Estimates for ideal, clean interfaces

a Sn (100) [I4_1/amd]/SrF2 (110) [Fm-3m] junction was studied in ML-predicted r2SCAN+rVV10 (remark: this method failed a lab check: work of separation), where its work of separation equals 0.28 J/m².
Within ML-predicted r2SCAN+rVV10, a Ti (10-10) [P6_3/mmc]/Cu2ZnSiS4 (110) [Pmn2_1] junction (remark: this method failed a lab check: work of separation) is found to have a work of separation of 2.45 J/m².
Within ML-predicted r2SCAN+rVV10, P63/mmc Ru(0001) on P42/nmc Nb4O5(100) is found to have a work of separation of 4.01 J/m².
a Ru2Si (010) [Pnma]/TmAu (100) [Pm-3m] junction was studied in ML-predicted r2SCAN+rVV10, where its work of separation equals 3.73 J/m².
Within ML-predicted r2SCAN+rVV10, a Cs2PbCl6 (100) [Fm-3m]/LaAlO3 (01-12) [R-3c] junction is found to have a work of separation of 0.65 J/m².
Within ML-predicted r2SCAN+rVV10, a TiGa3 (101) [I4/mmm]/ScB2 (0001) [P6/mmm] junction is found to have a work of separation of 4.16 J/m².
a FePt (001) [P4/mmm]/CoGe (100) [C2/m] junction was studied in ML-predicted r2SCAN+rVV10, where its work of separation equals 3.56 J/m².
Within ML-predicted r2SCAN+rVV10, Fm-3m Co2MnGa(100) on I4/mmm Sr3Ti2O7(001) (remark: this method failed a lab check: work of separation) is found to have a work of separation of 1.68 J/m².
a ThIr5 (10-10) [P6/mmm]/Ge (110) [Fd-3m] junction was studied in ML-predicted r2SCAN+rVV10 (remark: this method failed a lab check: work of separation), where its work of separation equals 3.53 J/m².
Within ML-predicted r2SCAN+rVV10, Fm-3m Fe3Si(110) on P63/mmc Zr(0001) is found to have a work of separation of 3.88 J/m².
Within ML-predicted r2SCAN+rVV10, P63/mmc Sr(0001) on I41/a CaWO4(001) (remark: this method failed a lab check: work of separation) is found to have a work of separation of 0.9 J/m².
a TaNi2 (001) [I4/mmm]/FeRh (110) [Pm-3m] junction was studied in ML-predicted r2SCAN+rVV10, where its work of separation equals 4.01 J/m².